Neither calculated nor measured, every value below is a machine-learned model's estimate of what the named method would find. Some random noise has been added.

If you need the binding energy (neutral defects, > 0 is attractive) for the Cl-Br pair (Cl_P–Br_P) in zinc blende GaP (F-43m), estimated hybrid DFT (HSE06) gives -0.07 eV.
Estimated hybrid DFT (HSE06) | Sc on Cd's site next to interstitial Cr in zinc-blende CdTe (F-43m) | binding energy of the complex for neutral defects (isolated defects minus complex) | about 0.9 eV
As for the Se–Ta complex (Se_{N}–Ta_{i}) in wurtzite aluminium nitride, the Eb (positive if bound) for neutral defects with estimated hybrid DFT (HSE06) comes out at 0.11 eV.
For a defect pair of an Au interstitial and a Sb dopant on an O site in hexagonal La2O3, the estimated hybrid DFT (HSE06) binding energy (positive if they attract) (between neutral defects) is about 1.5 eV.
Estimated hybrid DFT (HSE06) predicts the complex binding energy (isolated defects minus complex) for neutral defects for a Se–W defect pair (Se_N–W_Al) in aluminum nitride to be 0.0 eV.
For a system consisting of tin at the scandium position adjacent to a carbon interstitial (Sn_Sc–C_i) in C-type scandium oxide, the estimated hybrid DFT (HSE06) binding energy (positive if they attract) (between neutral defects) is 2.6 eV.
If estimated hybrid DFT (HSE06) is used for the vanadium interstitial complexed with a Ca monovacancy in cubic CaF2 (Fm-3m, No. 225), the resulting binding energy E_b (> 0 is attractive) for neutral pair from neutral constituents is 11.0 eV.
Using estimated hybrid DFT (HSE06), we find that the binding energy (neutral defects, positive means attraction) for interstitial Co next to interstitial Nb in rutile TiO2 (P42/mnm) is about -0.7 eV.
Q: What is the estimated hybrid DFT (HSE06) binding energy of the complex (neutral pair from neutral constituents, > 0 is attractive) for the Ta-Li pair (Ta(i)–Li(Al)) in θ-aluminum oxide? A: 9.8 eV.
Estimated hybrid DFT (HSE06) | a pair made of substitutional Li on the Zr site and substitutional Zn on the Si site (Li_Zr–Zn_Si) in tetragonal zirconium orthosilicate (ZrSiO₄) (I4₁/amd) | binding energy (positive if they attract) (between neutral defects) | 0.1 eV
